| Crystal | Symmetry | System | Theory | Remark | Result |
|---|---|---|---|---|---|
| Tl2Ca2Te3 | R-3m | - | ML-r2SCAN | - | shear modulus 16.2 GPa |
| Ni4O(OH)4F2 | P4/mbm | - | ML-r²SCAN+U and HSE06 | - | static dielectric constant 6.6 |
| MgF2(101)/ScSb(100) | - | - | ML-r²SCAN+rVV10 | this method failed a lab check | work of separation 0.69 J/m² |
| Hg2Zn3I8 | P21/m | - | ML-r2SCAN | - | electronic permittivity by r2SCAN 4.70 |
| InP/Al0.375Ga0.625As0.625Sb0.375 heterojunction, pseudomorphic on GaAs(001) | - | - | ML-HSE06 with spin–orbit coupling | this method failed a lab check | electron barrier from the first layer into the second 0.52 eV |
| LiHg2BiS4 | I-42m | (001) facet | ML-r²SCAN+rVV10 | - | surface energy 0.32 J/m² |
| a-S0.46As0.4Se0.14 | - | - | ML-r²SCAN+rVV10 | a learned potential made the glass | density 3.42 g/cm³ |
| Ca9Nb4Sn41Ir12 | Pm | - | ML-r2SCAN | - | bulk modulus 84 GPa |